Estimates for ideal, clean interfaces

We ran ML-r²SCAN+rVV10 on P4/mmm FePt(001) on P6/mmm YGa2(0001) and found that its work of separation is 3.6 J m-2.

We ran ML-r²SCAN+rVV10 on AuZn(110) on LaS(100) and found that its work of separation is 1.6 J m-2.

We ran ML-r²SCAN+rVV10 on Pnma SrY2O4(100) on P63/mmc InGaO3(0001) and found that its work of separation is 2.2 J m-2.

When Bi₂O₂Se(103) on Sm₂O₂Te(101) is calculated with ML-r²SCAN+rVV10, the work of separation is 0.9 J m-2.

We ran ML-r²SCAN+rVV10 on YCuS₂(001) on SrMg₂As₂(0001) and found that its work of separation is 0.7 J m-2.

When NdCd(111) on Ac₂O₃(0001) is calculated with ML-r²SCAN+rVV10 (remark: this method failed a lab check: work of separation), the work of separation is 1.3 J m-2.

When Zr₃Al₃C₅(0001) on CrGeTe₃(0001) is calculated with ML-r²SCAN+rVV10 (remark: this method failed a lab check: work of separation), the work of separation is 1.4 J m-2.

When Bi₃Se₄(0001) on NdB₆(111) is calculated with ML-r²SCAN+rVV10, the work of separation is 0.6 J m-2.

We ran ML-r²SCAN+rVV10 on P4/mbm Hf3Si2(100) on P63/mmc AuSn(0001) and found that its work of separation is 3.4 J m-2.

We ran ML-r²SCAN+rVV10 on Si-terminated caesium chloride-structured RuSi(111) with a Sb(0001) overlayer (remark: this method has passed no lab check, and failed one on pairs that react) and found that its work of separation is 0.8 J m-2.

We ran ML-r²SCAN+rVV10 on wurtzite-structured ZnO(11−20) with a CoAl(110) overlayer (remark: this method failed a lab check: a work of adhesion's change between two substrates) and found that its work of separation is 1.6 J m-2.

We ran ML-r²SCAN+rVV10 on hexagonal MoTe₂(0001) on AgScO₂(11-20) and found that its work of separation is 0.4 J m-2.